## trigonal V2NaK2CsBr12 in P-31c
ML-DFT-HSE06 results
predicted band gap E_g: 1.58 eV

## PdF4(100)/TaN(10-10) (P-62m) junction
ML-r2SCAN+rVV10 results
remark: this method failed a lab check
ideal work of separation: 5.44 J/m^2

## Hg4BeTe5 in I-4
ML-r2SCAN+rVV10 results
m_h*: 0.46 m₀

## amorphous Al-Mn-N (28 at.% Mn and 18 at.% N, balance Al, 2.801 g/cc)
ML-r2SCAN+rVV10 results
remark: a learned potential made the glass
Young's modulus: 184 GPa

## tetragonal LaGaAs in I4/mmm
ML-r2SCAN+rVV10 results
predicted band gap E_g: 0.00 eV

## Ga2CS in P-3m1
ML-r2SCAN+rVV10 results
G-modulus: 37.8 GPa

## amorphous Zr26.8B12.6O37N23.6
ML-r2SCAN+rVV10 results
remark: a learned potential made the glass
ρ: 4.81 g/cm3

## Nb2Te6I bilayer
ML-r2SCAN+rVV10 results
remark: this method failed a lab check
W_sep: 0.309 J/m^2

## Al0.0625Ga0.9375As0.5625Sb0.4375/AlAs heterojunction (substrate: InAs(001))
ML-HSE06 + SOC results
remark: this method failed a lab check
valence band offset (Al0.0625Ga0.9375As0.5625Sb0.4375 relative to AlAs): 0.67 eV

## tetragonal TiSc4N5 in I4/mmm, neutral N vacancy, in the nitrogen-rich limit
ML-DFT-r2SCAN results
ΔE_f: 3.47 eV

## monoclinic Sr4AsI5 in C2/m
ML-r2SCAN+rVV10 results
m_h*: 1.21 m₀

## rhombohedral SbGeSe3(0001) slab in R-3
ML-r2SCAN+rVV10 results
ionisation energy: 5.37 eV

## cubic Ti2Ta in Fd-3m
ML-DFT-r2SCAN results
remark: without LO-TO splitting
highest-frequency Γ mode without LO–TO splitting: 303 1/cm

## RhO2/AlGaN2(10-10) stack
ML-r2SCAN with HSE06 band edges results
remark: this method failed a lab check
electron barrier height: 2.56 eV

## ScS(100)/Li(110) junction
ML-r2SCAN+rVV10 results
remark: this method failed a lab check
ideal work of separation: 0.92 J/m^2

## Ba0.5Ca0.5TiO3/Ca0.5Pb0.5Hf0.5Ge0.5O3 on NaTa0.75Nb0.25O3(001)
an ML model of a dielectric-dependent hybrid + SOC results
remark: this method failed a lab check
conduction band offset (Ca0.5Pb0.5Hf0.5Ge0.5O3 relative to Ba0.5Ca0.5TiO3): 1.96 eV